Estimates, from a fitted model

Columns: ML-estimated C_44 [GPa]; ML-estimated incompressibility [GPa]; ML-estimated volume per atom [Å³]
Cr7Mo6: 99 207 13.6
Al0.33Y0.67N: 96 147 13.6
Au2Hf: 73 167 18.0
Cl4KY: 8.0 19.2 29
Mg2GeCl2O11: 22.5 42.3 13.0
AgCl6Cs2La: 6.4 24.2 32
BaZr0.95Hf0.05O3: 98 156 14.7
Zr0.51Ta0.49: 24.9 126 21
CePr0.4Ge2Au1.6: 46.7 90 21
LiSe3: 12.8 21.1 23
Ba2O12Te2Y2Zn: 56 118 13.6
Al4K3LaMo6O27: 24.2 45.0 15.4
Ta0.1Nb0.9: 26.3 172 18.1
KSiNi2: 11.1 46.7 20
Au0.63Ru0.37: 72 199 15.6
Au2BaCa4O8: 47.3 103 14.3
Ba2GeO4 (barium orthogermanate): 28.7 74 17.0
Pd3SeO9: 38.7 88 11.8
CuRh: 119 191 12.8
Ni0.3Au0.7: 60 173 15.1
BaH3Na: 21.3 26.9 16.2
Nb0.67Mo0.33: 41.2 206 17.1
Cu3IrB: 49.2 185 11.3
Ca2.99Mg0.01Fe1.96Al0.04Ge3O12: 70 145 11.7